Neural-network predictions for materials that may not exist (not first-principles results)

## potassium bismuth disulfide (C2/c), V<sub>S</sub><sup>0</sup>, in the sulfur-rich limit
ML-r2SCAN results
formation enthalpy: 1.82 eV